Machine-learning estimates, not calculations

{"compound": "TiTc(110)/HoTe(100) interface", "method": "surrogate r2SCAN+rVV10", "work of separation W_sep [J/m2]": 2.3}
{"compound": "YGe(001)/Ta3AlC2(0001) interface", "method": "surrogate r2SCAN+rVV10", "work of separation W_sep [J/m2]": 3.1}
{"compound": "YSe(100)/Ta2B(001) interface", "method": "surrogate r2SCAN+rVV10", "work of separation W_sep [J/m2]": 2.1}
{"compound": "HoRh(100)/SiC2N4(100) interface", "method": "surrogate r2SCAN+rVV10", "remark": "this method failed a lab check: work of separation", "work of separation W_sep [J/m2]": 2.3}
{"compound": "Dy(0001)/Cr3C(011) interface", "method": "surrogate r2SCAN+rVV10", "work of separation W_sep [J/m2]": 3.7}
{"compound": "Nb(110)/Li2ZrF6(10-10) interface", "method": "surrogate r2SCAN+rVV10", "remark": "this method failed a lab check: work of separation", "work of separation W_sep [J/m2]": 0.4}
{"compound": "Cs2O(0001)/GaSb(111)A interface", "method": "surrogate r2SCAN+rVV10", "work of separation W_sep [J/m2]": 0.4}
{"compound": "Sr(111) on NbB(010) (CrB structure)", "method": "surrogate r2SCAN+rVV10", "remark": "this method has passed no lab check, and failed one on pairs that react", "work of separation W_sep [J/m2]": 1.7}
{"compound": "β-Co(111)/MnO(100) interface", "method": "surrogate r2SCAN+rVV10", "remark": "this method failed a lab check: work of separation", "work of separation W_sep [J/m2]": 1.4}
{"compound": "ThNi2(10-11)/Pd4S(100) interface", "method": "surrogate r2SCAN+rVV10", "work of separation W_sep [J/m2]": 3.7}
{"compound": "Cmcm ScGe(010) on Pm-3m HoTl(110)", "method": "surrogate r2SCAN+rVV10", "work of separation W_sep [J/m2]": 1.8}
{"compound": "P-3m1 Ag2F(01-11) on F-43m AlAs(110)", "method": "surrogate r2SCAN+rVV10", "remark": "this method failed a lab check: work of separation", "work of separation W_sep [J/m2]": 1.5}
{"compound": "P-6m2 WC(11-20) on P63/mcm Hf5Al3N(10-10)", "method": "surrogate r2SCAN+rVV10", "work of separation W_sep [J/m2]": 3.9}
{"compound": "YTaO4(001)/PtO2(010) interface", "method": "surrogate r2SCAN+rVV10", "work of separation W_sep [J/m2]": 2.3}
{"compound": "YCo5(10-10)/AgInTe2(110) interface", "method": "surrogate r2SCAN+rVV10", "remark": "this method failed a lab check: work of separation", "work of separation W_sep [J/m2]": 1.9}
{"compound": "TaC(100)/SrP(10-10) interface", "method": "surrogate r2SCAN+rVV10", "remark": "this method failed a lab check: work of separation", "work of separation W_sep [J/m2]": 1.4}